Output of a DFT surrogate for materials that may not exist.

crystal  symmetry  functional  estimated lowest direct bandgap [eV]
C38H38O2  P-1, triclinic  ML-r²SCAN+rVV10  2.26